Machine-learning estimates, not calculations

monoclinic HfO2 (P21/c), Mo on Hf's site next to S on O's site
functional: surrogate HSE06
complex binding energy, Mo_Hf(+2) + S_O(+6) → Mo_Hf–S_O(+8): -2.34 eV